ML-HSE06 on a learned potential's paths gives v_S migration in ZnMnS2 (P-4m2, No. 115) (ion charge: -2, path: the easiest) a diffusion barrier of 1.46 eV. ML-r2SCAN with HSE06 band edges gives Ge(111) covered by MoNi4 (remark: this method failed a lab check) a φBn of 0.62 eV. ML-r2SCAN+rVV10 with HSE06 band edges gives the Rb2PtC2(11-20) (P-3m1)/ZnO(10-10) (P6_3mc) heterointerface a ΔEv (Rb2PtC2 relative to ZnO) of 2.15 eV. ML-r2SCAN predicts that Ca2Mg3ScIn2Ga2 (I4mm, No. 107) has a plasma frequency of 3.56 eV. ML-r2SCAN and HSE06 gives Ra2Cu(AsO4)2 (C2/m, No. 12) an εs of 7.3. ML-r2SCAN+rVV10 gives SbInS2 (P-4m2) a plasma frequency of 3.12 eV. ML-r2SCAN+rVV10 predicts that amorphous P67Ba26Y7 oxide (remark: a learned potential made the glass) has a volumetric mass density of 3.62 g/cm³. ML-PBEsol gives Fe6Ge2Si (P6_3/mmc, No. 194) an electron-phonon resistivity at 300 K of 40.4 μΩ cm. an ML model of the study of adsorption in HSE06+D4 (starting from r2SCAN+rVV10's structures) predicts that a (117)-oriented ScZrAg4 surface (P4/mmm, No. 123) has a CO adsorption energy (HSE06+D4) of -2.32 eV. ML-r2SCAN predicts that BaVSe3 (C222_1, No. 20) has a modulus of elasticity in shear of 18.2 GPa. ML-r2SCAN+rVV10 predicts that a-Si0.54Al0.24B0.13La0.09O0.795N0.65 (remark: a learned potential made the glass) has a volumetric mass density of 3.19 g/cm³. ML-r2SCAN+rVV10 gives amorphous Ag78Nb22 oxide (remark: a learned potential made the glass) an elastic modulus of 59 GPa. ML-HSE06+SOC gives GaSb/Al0.375Ga0.625As0.4375Sb0.5625 on AlSb(001) (remark: this method failed a lab check) a ΔEc (Al0.375Ga0.625As0.4375Sb0.5625 relative to GaSb) of -0.04 eV. ML-r2SCAN predicts that a (010)-oriented SrZr4Ga3Ge2Au3 surface (Cc, No. 9) has a surface energy γ of 1.41 J/m^2. ML-RPBE gives a (010)-oriented Tl2LaHoO6 surface (Pc, No. 7) a DFT-RPBE adsorption energy E_ads of N of 2.15 eV. ML-r2SCAN on a learned potential's paths gives v_Sn migration in Mo2NiSn2 (Immm, No. 71) (path: the easiest) a diffusion barrier of 0.91 eV. ML-r2SCAN+rVV10 with HSE06 band edges predicts that the ZnS(100) (F-43m)/K2S3(010) (Cmc2_1) heterointerface has a ΔEv (ZnS relative to K2S3) of -0.39 eV. ML-r2SCAN gives AlCoRuCu (Pmmm, No. 47) a modulus of elasticity in shear of 83 GPa. ML-r2SCAN predicts that amorphous N54Al19Mg19W8 (remark: a learned potential made the glass; the modulus is about 15% above a fully relaxed glass's) has an elastic modulus of 164 GPa. ML-r2SCAN+rVV10 predicts that a (10-14)-oriented LiGeF3 surface (R-3, No. 148) has an IP of 6.48 eV. ML-HSE06 gives CsY2PaO6 (P-3m1, No. 164) an estimated electronic band gap of 4.86 eV. ML-r2SCAN gives YCuOS (Pmmn, No. 59) an electron effective mass of 0.40 m_e. ML-r2SCAN gives a (102)-oriented Ti3VGe3N surface (Pmmm, No. 47) a work function Φ of 4.07 eV. ML-r2SCAN+rVV10 with HSE06 band edges gives the Bi(0001) (R-3m)/BaSe(100) (Fm-3m) contact (remark: this method failed a lab check) a φBn of 1.39 eV.